Approximate values from a learned model for real and hypothetical materials:

Calculations on Li on Mg's site in MgGeP2 [I-42d] with ML-DFT-HSE06 (remark: further charges may be stable) yield a (0/-1) level relative to the valence band maximum of 0.09 eV.

Calculations on Fe on the Ga site in ordered Ga$_{0.2}$In$_{0.8}$Sb [Imm2] with ML-r²SCAN+rVV10 with HSE06 band edges (remark: further charges may be stable) yield a (0/-1) level relative to the valence band maximum of 0.20 eV.

Calculations on a Sn-on-Y antisite defect in Y$_{3}$CoSnSe$_{7}$ [P6$_{3}$] with ML-r²SCAN+rVV10 with HSE06 band edges (remark: further charges may be stable) yield a (0/-1) level relative to the valence band maximum of 0.36 eV.

With ML-r²SCAN with HSE06 band edges, we obtain for As on O's site in K2BaOsO5 [Immm] (remark: further charges may be stable) a (0/-1) level relative to the valence band maximum of 1.26 eV.

With ML-DFT-HSE06, we obtain for Tc on the Ga site in HgGa$_{4}$P$_{4}$Se [R3m] (remark: further charges may be stable) a (0/-1) level relative to the valence band maximum of 1.18 eV.

Calculations on Co vacancy in Mg2CoH7 [Fm-3m] with ML-r²SCAN with HSE06 band edges (remark: further charges may be stable) yield a (0/-1) level relative to the valence band maximum of 3.04 eV.

Calculations on Al on the Sr site in ordered Sr$_{0.5}$Ca$_{1.5}$Ge [Pmc2$_{1}$] with ML-r²SCAN with HSE06 band edges (remark: further charges may be stable) yield a (0/-1) level relative to the valence band maximum of 0.63 eV.

With ML-r²SCAN with HSE06 band edges, we obtain for Mg on the Ga site in ordered Ga$_{0.25}$Al$_{0.75}$N [Cm] (remark: further charges may be stable) a (0/-1) level relative to the valence band maximum of 0.91 eV.

Calculations on a N vacancy in chalcopyrite BeGeN$_{2}$ with ML-DFT-HSE06 (remark: further charges may be stable) yield a (0/-1) level relative to the valence band maximum of 3.79 eV.

With ML-DFT-HSE06, we obtain for an In vacancy in KCd$_{2}$InSe$_{4}$ [I$\bar{4}$2m] (remark: further charges may be stable) a (0/-1) level relative to the valence band maximum of 0.97 eV.

With ML-DFT-HSE06, we obtain for Co on Sn's site in Cs2SnSi3As6 [C2/c] (remark: further charges may be stable) a (0/-1) level relative to the valence band maximum of 0.29 eV.

With ML-r²SCAN+rVV10 with HSE06 band edges, we obtain for a Tl vacancy in TlAlSe$_{3}$ [P1] (remark: further charges may be stable) a (0/-1) level relative to the valence band maximum of 0.39 eV.

With ML-r²SCAN with HSE06 band edges, we obtain for Al on the W site in BaWO$_{4}$ [I4$_{1}$/a] (remark: further charges may be stable) a (0/-1) level relative to the valence band maximum of 2.30 eV.

With ML-r²SCAN with HSE06 band edges, we obtain for interstitial O in C18H28N2O2 [P-1] (remark: further charges may be stable) a (0/-1) level relative to the valence band maximum of 3.04 eV.

With ML-r²SCAN with HSE06 band edges, we obtain for Ga on N's site in GaN [F-43m] (remark: further charges may be stable) a (0/-1) level relative to the valence band maximum of 2.64 eV.

With ML-DD-RSH-CAM, we obtain for Au on the Se site in BiIn$_{2}$AlSe$_{6}$ [C2/c] (remark: further charges may be stable) a (0/-1) level relative to the valence band maximum of 1.45 eV.

Calculations on Nb on the Hf site in HfO$_{2}$ [Pbca] with ML-DFT-HSE06 (remark: further charges may be stable) yield a (0/-1) level relative to the valence band maximum of 4.34 eV.

Calculations on C on the Te site in ordered Cd$_{0.5}$Zn$_{0.5}$Te [P3m1] with ML-DFT-HSE06 (remark: further charges may be stable) yield a (0/-1) level relative to the valence band maximum of 0.36 eV.

Calculations on a S vacancy in SnS$_{2}$ [I$\bar{4}$2d] with ML-r²SCAN with HSE06 band edges (remark: further charges may be stable) yield a (0/-1) level relative to the valence band maximum of 2.32 eV.

With ML-r²SCAN with HSE06 band edges, we obtain for Si on the P site in PtP$_{2}$ [Pa$\bar{3}$] (remark: further charges may be stable) a (0/-1) level relative to the valence band maximum of 0.00 eV.

Calculations on C on the As site in As$_{2}$S$_{3}$ [P2$_{1}$/c] with ML-r²SCAN+rVV10 with HSE06 band edges (remark: further charges may be stable) yield a (0/-1) level relative to the valence band maximum of 1.04 eV.

With ML-r²SCAN with HSE06 band edges, we obtain for Zr on the Y site in Y$_{2}$O$_{3}$ [Pnma] (remark: further charges may be stable) a (0/-1) level relative to the valence band maximum of 4.40 eV.

With ML-DFT-HSE06, we obtain for C on Sb's site in Al5Sb4P [Cmc21] (remark: further charges may be stable) a (0/-1) level relative to the valence band maximum of 0.05 eV.

Calculations on N on the S site in Sr$_{2}$P$_{2}$S$_{6}$ [P2$_{1}$/c] with ML-r²SCAN with HSE06 band edges (remark: further charges may be stable) yield a (0/-1) level relative to the valence band maximum of 1.29 eV.

With ML-DFT-HSE06, we obtain for Li on Ca's site in Ca3Al2N4 [C2/c] (remark: further charges may be stable) a (0/-1) level relative to the valence band maximum of 0.31 eV.

Calculations on a N-on-Ga antisite defect in ordered Ga$_{0.5}$Al$_{0.5}$N [Pmc2$_{1}$] with ML-r²SCAN with HSE06 band edges (remark: further charges may be stable) yield a (0/-1) level relative to the valence band maximum of 2.48 eV.

Calculations on Mg on Ga's site in Ga4As3P [P-43m] with ML-r²SCAN with HSE06 band edges (remark: further charges may be stable) yield a (0/-1) level relative to the valence band maximum of 0.04 eV.

Calculations on a vacant Ti site in BaTiN2 [#14] with ML-r²SCAN with HSE06 band edges (remark: further charges may be stable) yield a (0/-1) level relative to the valence band maximum of 1.58 eV.

Calculations on an Ag vacancy in In$_{3}$CoCu$_{2}$Ag$_{3}$Se$_{6}$O$_{3}$ [P1] with ML-r²SCAN with HSE06 band edges (remark: further charges may be stable) yield a (0/-1) level relative to the valence band maximum of 0.10 eV.

With ML-DFT-HSE06, we obtain for Zr vacancy in Zr3SiO8 [I-42m] (remark: further charges may be stable) a (0/-1) level relative to the valence band maximum of 1.69 eV.

Calculations on a native Pd interstitial in K$_{3}$Ca$_{8}$As$_{7}$Pd$_{3}$Se$_{2}$ [Pnma] with ML-r²SCAN+rVV10 with HSE06 band edges (remark: further charges may be stable) yield a (0/-1) level relative to the valence band maximum of 0.44 eV.

Calculations on a Te vacancy in HgCd$_{2}$BeTe$_{4}$ [Pmm2] with ML-DFT-HSE06 (remark: further charges may be stable) yield a (0/-1) level relative to the valence band maximum of 1.21 eV.